Machine-learning estimates for real and hypothetical materials (not calculations):

Cd<sub>2</sub>Ni<sub>6</sub>SbPt<sub>3</sub> (Cmcm); ML-r2SCAN meta-GGA; ρλ product along the best axis: 11.9 ×10⁻¹⁶ Ω m²
Au<sub>3</sub>IrSr<sub>2</sub>Ge<sub>4</sub> (P4mm); ML-r2SCAN meta-GGA; volume per atom: 20.7 A^3/atom